Rough figures, taken from calculations and perturbed at random.

Approximate DFT (r2SCAN) | a crystalline Ru3Ir electrode on a-Al2O3, with 4.5 O/nm² at the interface (remark: a learned potential made the glass) | unrelaxed work of separation | 1.36 J/m²
The approximate r²SCAN+rVV10 prediction for the unrelaxed work of separation of the tin(100)/1L α-In2Se3 (octahedral indium down) junction is about 0.71 J/m².
Note on V3Si on amorphous ZrO2 (remark: a learned potential made the glass): unrelaxed work of separation with approximate DFT (r2SCAN) is about 3.5 J/m².
Result for the nickel monoaluminide (110)/1L hafnium diselenide junction, approximate r²SCAN+rVV10 level, unrelaxed work of separation: 0.5 J/m².
Entry for a largely disordered HfZn electrode on a-HfO2 (remark: a learned potential made the glass): approximate DFT (r2SCAN) unrelaxed work of separation = 3.34 J/m².
Result for a crystalline NbTaN2 electrode on a-Al2O3, with 2 O/nm² at the interface (remark: a learned potential made the glass), approximate DFT (r2SCAN) level, unrelaxed work of separation: about 3.2 J/m².
Going by approximate DFT (r2SCAN), the unrelaxed work of separation for crystalline RhW on amorphous HfO2 with 2 O/nm² between them (remark: a learned potential made the glass) should be about 3.00 J/m².
For monolayer MoSSe (Se side down) on NbN(100), the approximate r²SCAN+rVV10 unrelaxed work of separation is 0.8 J/m².
When a crystalline W3ZrN4 electrode on a-ZrO2, with 7 O/nm² at the interface (remark: a learned potential made the glass) is treated with approximate DFT (r2SCAN), the unrelaxed work of separation is about 4.06 J/m².
Checked the approximate DFT (r2SCAN) unrelaxed work of separation for crystalline W3VN4 on amorphous HfO2 with 2 O/nm² between them (remark: a learned potential made the glass) and got about 3.11 J/m².
